Estimates for ideal, clean interfaces

* Pbcn ditungsten carbide (010) on top of P2/c scandium niobate (010): surrogate r2SCAN+rVV10 (remark: this method failed a lab check: work of separation) work of separation 2.78 J/m²
* Fm-3m Au(110) on Fm-3m TaC(100): surrogate r2SCAN+rVV10 work of separation 1.83 J/m²
* I4/mmm Ba$_2$ZrO$_4$(001) on top of Pm-3m potassium zinc fluoride (100): surrogate r2SCAN+rVV10 work of separation 2.13 J/m²
* R-3m NaErS$_2$(10-14) on top of R-3m sodium lutetium sulfide (10-14): surrogate r2SCAN+rVV10 work of separation 1.32 J/m²
* Pm-3m TmTl(111) on top of Im-3m lithium(110): surrogate r2SCAN+rVV10 work of separation 1.57 J/m²
* I4/mcm copper dialuminide (211) on top of Fm-3m iridium(110): surrogate r2SCAN+rVV10 work of separation 5.47 J/m²
* Fd-3m LaNi$_2$(111) on top of F-43m silver iodide (111)B: surrogate r2SCAN+rVV10 (remark: this method failed a lab check: work of separation) work of separation 1.6 J/m²
* Pm-3n V3Sb(110) on I4/mcm Zr2Ni(211): surrogate r2SCAN+rVV10 work of separation 4.39 J/m²
* R-3c sodium nitrate (10-14) on top of Pnma distrontium germanide (010): surrogate r2SCAN+rVV10 work of separation 0.88 J/m²
* P2$_1$3 cobalt monosilicide (100) on top of P-3m1 Co$_2$AlSi$_2$(11-20): surrogate r2SCAN+rVV10 work of separation 3.27 J/m²
* P4$_2$/mnm tantalum dioxide (110) on top of Pnma strontium zinc oxide (001): surrogate r2SCAN+rVV10 (remark: this method failed a lab check: work of separation) work of separation 1.91 J/m²
* I4/m Nb5Se4(100) on P-6m2 InSe(0001): surrogate r2SCAN+rVV10 (remark: this method failed a lab check: work of separation) work of separation 0.17 J/m²